Learned estimates of DFT results for materials that may not exist (not simulated directly):

Calculations on the Ru(10-10)/SrO(100) interface with ML-r2SCAN+rVV10 with HSE06 band edges (remark: this method failed a lab check) yield a barrier height Φ_Bn of 1.86 eV.
With ML-r2SCAN+rVV10 with HSE06 band edges, we obtain for the CoSi2(110)/ilmenite-type CaSnO3(10-14) interface (remark: this method failed a lab check) a barrier height Φ_Bn of 0.85 eV.
With ML-r2SCAN+rVV10 with HSE06 band edges, we obtain for the Nb3Te4(11-20)/AlN(10-10) interface, lattice match 3 (remark: this method failed a lab check) a barrier height Φ_Bn of 2.94 eV.
With ML-r2SCAN+rVV10 with HSE06 band edges, we obtain for the Nb6C5(11-1)/cubic ZnS(110) interface (remark: this method failed a lab check) a barrier height Φ_Bn of 1.30 eV.
Calculations on the Ti2AlC(0001)/BiGaO3(001) interface with ML-r2SCAN+rVV10 with HSE06 band edges (remark: this method failed a lab check) yield a barrier height Φ_Bn of 0.77 eV.
With ML-r2SCAN+rVV10 with HSE06 band edges, we obtain for the Mo3Si(111)/Ca2SnO4(010) interface (remark: this method failed a lab check) a barrier height Φ_Bn of 0.86 eV.
Calculations on the Nb(110)/CdF2(111) interface with ML-r2SCAN+rVV10 with HSE06 band edges (remark: this method failed a lab check) yield a barrier height Φ_Bn of 0.23 eV.
Calculations on I4/mcm Mo5Si3(110) on I-42d SiO2(100) with ML-r2SCAN+rVV10 with HSE06 band edges (remark: this method failed a lab check) yield a barrier height Φ_Bn of 3.17 eV.
With ML-r2SCAN+rVV10 with HSE06 band edges, we obtain for P4/mmm TiAl(101) on P21212 As2SO6(001) (remark: this method failed a lab check) a barrier height Φ_Bn of 2.82 eV.
With ML-r2SCAN+rVV10 with HSE06 band edges, we obtain for the tetragonal MoO2(100)/cubic GaN(110) interface, lattice match 2 (remark: this method failed a lab check) a barrier height Φ_Bn of 1.24 eV.
Calculations on the YPd3(111)/Ge2Sb2Te5(0001) interface with ML-r2SCAN+rVV10 with HSE06 band edges (remark: this method failed a lab check) yield a barrier height Φ_Bn of 0.00 eV.
Calculations on Cmce CoGe2(201) on Fm-3m PbSe(110) with ML-r2SCAN+rVV10 with HSE06 band edges (remark: this method failed a lab check) yield a barrier height Φ_Bn of -0.14 eV.
Calculations on the Ni2Si(101)/KNbO3(010) interface with ML-r2SCAN+rVV10 with HSE06 band edges (remark: this method failed a lab check) yield a barrier height Φ_Bn of -0.15 eV.
Calculations on the FeNi(101)/CeO2(110) interface with ML-r2SCAN+rVV10 with HSE06 band edges (remark: this method failed a lab check) yield a barrier height Φ_Bn of 0.75 eV.
Calculations on the SiTe2(01-11)/SiC(110) [F-43m] interface with ML-r2SCAN+rVV10 with HSE06 band edges (remark: this method failed a lab check) yield a barrier height Φ_Bn of 0.44 eV.
With ML-r2SCAN+rVV10 with HSE06 band edges, we obtain for Fm-3m VN(100) on P42/mnm FeGa3(001) (remark: this method failed a lab check) a barrier height Φ_Bn of 0.40 eV.